Surrogate-model predictions (not simulated directly)

We ran ML-r²SCAN on UYS (P4/nmm, no. 129) and found that its F_vib including zero-point energy at 100 K is 22.8 meV per atom. We ran ML-r²SCAN on Ag2U2O7 (P-1, no. 2) and found that its reflectance R (hν < E_g) is 0.153.